Machine-learning estimates, not calculations

surrogate HSE06 hybrid DFT predicts that In on Hf's site next to interstitial K in monoclinic HfO2 [P21/c] has a pair binding energy (Fermi level at the conduction band minimum, energy cost of separating the pair) of 0.5 eV.